Estimates, from a fitted model

ML-estimated ionization potential I_p [electron volts]:
BaMg2Mo2P6 (barium magnesium molybdenum phosphide): 4.46
SnH5CI1.81Br1.19N2: 5.75
GeH6CNCl3 (Pc, monoclinic): 7.43
Y2HgS4 (yttrium mercury sulfide): 6.39
Cs3HgPb3Cl10 (cesium mercury lead chloride): 6.55
BaMnSeCl: 4.81
SnH5CI1.37Br1.63N2: 5.81
Ge2Te3: 5.25